Estimates, from a fitted model

# ML-estimated bulk modulus [GPa]; ML-estimated volume per atom [Å³]
O8Pt3W is 250, 11.2
LiBrO3 is 30, 13.3
As2Cr is 120, 16.1
CoS3Y is 78, 18.6
Gd1.2Tb0.8O3 (space group Ia-3) is 140, 15.6
Cs3CoF6 is 30, 20
AsRhTa is 200, 15.1
KYTe2 is 30, 35
Be3Al2Sb4 is 61, 22
Ga0.85Ru0.15 is 90, 17.5
HoN2Si2 is 140, 13.3
Cu3Pb is 100, 15.1
Pd3S8Ta2 is 28, 20
ZrSiS0.94Te0.06 is 130, 17.3
CeGa0.12Si1.88Mo2C is 170, 15.8
As2Mn4O9 is 100, 12.7
InO2 (space group Pa-3) is 200, 11.7
Pd2Ag1.2Zn4.8Au3 is 130, 15.3
O8Re2Sn is 34, 16.2
Ba2Cu2Fe2NiO8 is 100, 13.2
Mg3O6Se is 130, 10.8
Ni0.4Fe0.368Cu0.032Cr0.2 is 170, 11.8
AsNiRb is 33, 26
BInS3 (space group Cmcm) is 39, 19.9